Values estimated by a neural network for possibly hypothetical materials (not first-principles results):

With ML-r2SCAN+rVV10, we obtain for C2H2Cs2N10 (P2_12_12_1) (remark: without LO-TO splitting) a top zone-centre optical mode of 2907 cm^-1. Calculations on ZnCl3 (R-3c) with ML-r2SCAN meta-GGA (remark: without LO-TO splitting) yield a top zone-centre optical mode of 300 cm^-1. With ML-r2SCAN meta-GGA, we obtain for SrSc2O4 (Fd-3m) (remark: without LO-TO splitting) a top zone-centre optical mode of 627 cm^-1. With ML-HSEsol, we obtain for SrCaO2 (Fddd) (remark: without LO-TO splitting) a top zone-centre optical mode of 465 cm^-1.